* Pd5 Si1 Zr1 (space group #123), neutral point defect $\mathrm{V_{Si}}$, in the silicon-rich limit: ML-r²SCAN formation enthalpy 2.62 eV